Machine-learning estimates, not calculations

* film of Ba$_{3}$SnO (110) on magnesium germanide (110): surrogate r2SCAN+rVV10 (remark: this method failed a lab check: work of separation) work of separation 0.84 J/m²
* film of gallium (001) on bismuth metasilicate (100): surrogate r2SCAN+rVV10 (remark: this method failed a lab check: work of separation) work of separation 0.86 J/m²
* B-terminated magnesium diboride (0001) (aluminium diboride structure)/platinum (111) interface: surrogate r2SCAN+rVV10 (remark: this method has passed no lab check, and failed one on pairs that react) work of separation 4.28 J/m²
* P6322 Ni3N(0001) on I4/mcm Mo2B(001): surrogate r2SCAN+rVV10 work of separation 5.02 J/m²
* film of tantalum disilicide (0001) on cadmium cyanamide (11-20): surrogate r2SCAN+rVV10 (remark: this method failed a lab check: work of separation) work of separation 1.5 J/m²
* P4/mcc NbTe4(100) on P6222 NbSi2(10-10): surrogate r2SCAN+rVV10 work of separation 1.55 J/m²
* film of vanadium (100) on palladium diarsenide (100): surrogate r2SCAN+rVV10 work of separation 3.98 J/m²
* film of barium fluoride (111) on neodymium aluminate (01-12): surrogate r2SCAN+rVV10 work of separation 1.05 J/m²